# A fitted model's guesses for known or invented materials (not calculations)

crystal	symmetry	case	functional	remark	result
amorphous SiO2/HfO2 with a mixed-oxide dipole layer (75% Zr, 25% W)	-	-	ML-r2SCAN	a learned potential made the glass; this method failed a lab check; the HfO2 is largely crystalline	V_th shift -0.124 V
titanium	P63/mmc, hexagonal	aluminum dissolved at low concentration	ML-r2SCAN	-	E_sol relative to the pure solute element -1.01 eV